ML-DFT (r2SCAN) predicts that La10Mg5In2Sn14 (P4/mmm) has a universal anisotropy index of 0.258.